Estimates, from a fitted model

For each compound: ML-estimated Debye temperature [kelvins]; ML-estimated formation enthalpy [eV/atom]
Ti4.1Re0.9P3 = 507 -1.14
BaPtLa2 = 132 -0.66
EuAuP2 = 222 -0.78
Cr6Rh6C = 424 -0.15
CaTm3Fe2Ni3C15 = 447 -0.16
CoInRh = 272 -0.18
Nb0.92Mo0.08 = 270 -0.03
ScGe5 = 354 -0.27